Learned estimates of DFT results for materials that may not exist (not first-principles results)

* film of CaF2(111) on WSe2(0001): ML-r²SCAN+rVV10 with HSE06 band edges valence band offset ΔEv (positive if lower in the substrate) -4.56 eV
* film of La2Si2O7(011) on GaSe(0001) (P6_3/mmc): ML-r²SCAN+rVV10 with HSE06 band edges valence band offset ΔEv (positive if lower in the substrate) -0.33 eV